Machine-learning estimates for known or invented materials (not simulated directly):

ML-r2SCAN+D4 run on Sb2As2Te3 (R-3m), (10-17) surface finished: vacuum work function = 4.43 eV